Estimates from a network trained on simulations for real and hypothetical materials:

Calculations on Ru and Fe on each other's sites in YFe2Ru2 (Fddd) (charge: 0) with ML-r2SCAN meta-GGA yield a swap energy ΔE_swap for two nearby atoms of -0.02 eV.